Estimates, from a fitted model

Columns: ML-estimated enthalpy of formation ΔH_f [eV/atom]; ML-estimated highest phonon frequency [cm⁻¹]; ML-estimated thermal conductivity [W/(m K)]; ML-estimated bulk modulus K [GPa]
Sn3Bi2Te6: -0.30 140 0.62 35.1
Bi2SeS2: -0.32 240 1.0 43.2
MgIn6Sb2O15: -1.9 780 3.7 167
AlCo2Ge (No. 225): -0.43 340 31 187
Er2Li4SeO7: -2.7 760 1.4 84
ZrZnPdCl10: -1.4 430 1.1 13.4
Ti0.75Hf0.25H2: -0.47 1500 18 132
Cd2Hg6: -0.05 110 31 35.4
La0.1Pr0.9B5.87: -0.50 1200 72 170
Ag3BiTe3: -0.14 160 0.27 29.6
auric iodide: -0.06 180 0.71 13.0
caesium tetrachloroaurate: -1.1 370 0.69 12.1
CeMg5: -0.08 290 19 40.0
HgCS3: -0.03 1200 1.1 20.1
CuGeF6: -2.4 700 3.2 24.5
P4/nmm SmIO: -3.0 470 2.8 37.5
HfCu2: -0.18 210 24 133
FePb3: 0.15 150 6.1 50.1
CaHfF6 (No. 14): -4.1 630 4.2 45.2
Cd3N2: 0.25 470 6.5 112
GaClO (No. 59): -1.9 740 7.5 36.6
LiCNS: -0.39 2100 3.9 14.8
KTlZnGa4O9: -1.9 770 3.7 101
Ba2Sc2O5 (No. 46): -3.5 690 2.6 109